Rough figures, taken from calculations and perturbed at random

crystal  space group  case  functional  remark  result
bixbyite In2O3  Ia-3  Ga on In's site next to interstitial H  approximate hybrid DFT (HSE06)  -  association energy (Ga_In^× + H_i^• -> (Ga_In–H_i)^•, energy released on pairing) 0.41 eV
monoclinic hafnium oxide  P21/c, No. 14  lutetium at the hafnium position adjacent to lutetium at the hafnium position  approximate hybrid DFT (HSE06)  the host may rearrange around Lu_Hf–Lu_Hf(+1); a lower state of Lu_Hf–Lu_Hf(+1) may be missing; the host may rearrange around Lu_Hf–Lu_Hf(0)  (+/0) thermodynamic transition level above the valence band edge 0.81 eV
aluminum arsenide (AlAs)  -  migration of the molybdenum interstitial, neutral charge state  approximate DFT (r2SCAN)  At the highest saddle the closed shell isn't the lowest electronic state; If the spin changes on the way, to 4 unpaired electrons, the barrier in r2SCAN could be as low as 2.25 eV; If the spin changes on the way, to 4 unpaired electrons, the barrier in HSE06 could be as low as 2.22 eV; If the spin changes on the way, to 2 unpaired electrons, the barrier in r2SCAN in the smaller cell could be as low as 2.72 eV  three-dimensional migration energy 3.4 eV
gallium arsenide (GaAs)  -  tin at the gallium position adjacent to selenium at the arsenic position  approximate hybrid DFT (HSE06)  -  association energy (Se_As^• + Sn_Ga^• + 2 e⁻ -> (Se_As–Sn_Ga)^×, energy released on pairing) 0.56 eV
4H-SiC  P63mc  B on C's site next to Mg on Si's site  approximate hybrid DFT (HSE06)  B_C–Mg_Si can rearrange into a lower defect  association energy (Fermi energy at the conduction band edge, energy released on pairing) -1.69 eV
HfZrO4  Pc  N on O's site next to a vacancy of O, an ordered alloy  approximate hybrid DFT (HSE06)  a level of N_O–v_O may be missing  (+/0) thermodynamic transition level above the valence band edge 4.04 eV
silicon (Si)  -  manganese interstitial adjacent to substitutional gold  approximate hybrid DFT (HSE06)  -  association energy (Au_Si^× + Mn_i^• -> (Au_Si–Mn_i)^•, energy released on pairing) 1.34 eV
gallium nitride (GaN)  -  scandium at the gallium position adjacent to phosphorus at the nitrogen position  approximate hybrid DFT (HSE06)  -  association energy (P_N^× + Sc_Ga^× -> (P_N–Sc_Ga)^×, energy released on pairing) -0.24 eV
monoclinic zirconia  -  strontium at the zirconium position adjacent to chlorine at the oxygen position  approximate hybrid DFT (HSE06)  Cl_O–Sr_Zr(+1) has rearranged away from the named sites; the host may rearrange around Cl_O–Sr_Zr(+1)  (+/-) thermodynamic transition level above the valence band edge 0.74 eV
α-tin monoxide  -  sodium at the tin position adjacent to indium at the tin position  approximate hybrid DFT (HSE06)  -  association energy (neutral defects, energy released on pairing) -0.26 eV
zinc oxide (ZnO)  -  tin at the zinc position adjacent to silicon at the zinc position  approximate hybrid DFT (HSE06)  -  association energy (neutral defects, energy released on pairing) 0.49 eV
h-boron nitride  P63/mmc, No. 194  carbon at the nitrogen position adjacent to a boron-on-nitrogen antisite defect  approximate hybrid DFT (HSE06)  -  association energy (B_N′ + C_N′ -> (B_N–C_N)′′, energy released on pairing) -1.45 eV